Rough figures, taken from calculations and perturbed at random.

The VBO (Rb₃AuO relative to BiAlO₃) obtained with approximate r2SCAN+rVV10 with HSE06 band edges for cubic Rb₃AuO(110) grown on rhombohedral BiAlO₃(112̄0) is 1.7 eV.
Applied to P21 HfZrO4(10-2) [ferroelectric hafnia (210)] on Pmc21 AlGaN2(100) [wurtzite (11-20)], approximate r2SCAN+rVV10 with HSE06 band edges gives the VBO (HfZrO₄ relative to AlGaN₂) as -1.8 eV.
Within the approximate r2SCAN+rVV10 with HSE06 band edges approximation, the VBO (Cu₂WS₄ relative to CuBSe₂) for tetragonal Cu₂WS₄(001) grown on tetragonal CuBSe₂(101) takes the value about -1.5 eV.
For a system consisting of cubic Si(110) grown on tetragonal HgCdTe₂(100) [zincblende (110)], the approximate r2SCAN+rVV10 with HSE06 band edges VBO (Si relative to HgCdTe₂) is 0.25 eV.
The approximate r2SCAN+rVV10 with HSE06 band edges number for the VBO (Sb₂S₃ relative to PrOBr) of orthorhombic Sb₂S₃(100) grown on tetragonal PrOBr(001) (remark: 4f levels left out) is about 2.2 eV.
Method: approximate r2SCAN+rVV10 with HSE06 band edges; property: VBO (YTaO₄ relative to RbSmO₂); structure: monoclinic YTaO₄(010) grown on rhombohedral RbSmO₂(101̄4) (remark: 4f levels left out); value: -1.3 eV.
Estimated VBO (BaF₂ relative to InP) for cubic BaF₂(110) grown on cubic InP(110) (approximate r2SCAN+rVV10 with HSE06 band edges): about -5.25 eV.
The table lists the approximate r2SCAN+rVV10 with HSE06 band edges VBO (MgGeP₂ relative to CdTe) for I-42d MgGeP2(110) on F-43m CdTe(100) as 0.19 eV.
Our approximate r2SCAN+rVV10 with HSE06 band edges estimate of the VBO (RbDyO₂ relative to Ca₃AsN) for rhombohedral RbDyO₂(0001) grown on orthorhombic antiperovskite Ca₃AsN(110) (remark: 4f levels left out) is about -0.01 eV.
As for orthorhombic Ca₃SiO(110) grown on rhombohedral Sr₂NBr(0001), the VBO (Ca₃SiO relative to Sr₂NBr) with approximate r2SCAN+rVV10 with HSE06 band edges comes out at 2.4 eV.
System: orthorhombic Sr₂Sn(001) grown on cubic Si(100); functional: approximate r2SCAN+rVV10 with HSE06 band edges; VBO (Sr₂Sn relative to Si): about 0.8 eV.
In the approximate r2SCAN+rVV10 with HSE06 band edges description of C2/c Nb2O5(100) on F-43m SiC(110), the VBO (Nb₂O₅ relative to SiC) is -2.05 eV.
Going by approximate r2SCAN+rVV10 with HSE06 band edges, the VBO (LiH relative to HfO₂) for NaCl-type LiH(100) grown on t-HfO₂(001) should be 2.75 eV.
The approximate r2SCAN+rVV10 with HSE06 band edges data give the VBO (YN relative to AlInP₂) for cubic YN(100) grown on tetragonal AlInP₂(001) [zincblende (100)] as about -1.1 eV.
At the approximate r2SCAN+rVV10 with HSE06 band edges level, the VBO (TiS₃ relative to InSe) for monoclinic TiS₃(001) grown on InSe(0001) [P6₃/mmc] is about -0.02 eV.
In the approximate r2SCAN+rVV10 with HSE06 band edges description of cubic Ge(100) grown on t-ZrO₂(001), the VBO (Ge relative to ZrO₂) is about 5.03 eV.
When hexagonal CaP(101̄0) grown on zircon-type HfSiO₄(101) is treated with approximate r2SCAN+rVV10 with HSE06 band edges, the VBO (CaP relative to HfSiO₄) is 4.19 eV.
